cubic YZn(100)/orthorhombic CaCl₂(110) was studied in ML-r2SCAN+rVV10 with HSE06 band edges (remark: this method failed a lab check), where its barrier height ΦBp equals 5.39 eV.